Estimated by a model fitted to DFT

compound; symmetry; system; theory; result
C (carbon); Fd-3m; gold–tellurium defect pair (Au_C–Te_C); ML-predicted DFT-HSE06; association energy (isolated defects minus complex) for (Au_C–Te_C)^{2-} formed from Au_C^{2-} + Te_C^{0} 4.26 eV
hexagonal La2O3; P-3m1; In on La's site next to N on O's site; ML-estimated DFT-HSE06; association energy (isolated defects minus complex) for (In_La–N_O)^{5+} formed from In_La^{0} + N_O^{5+} 1.2 eV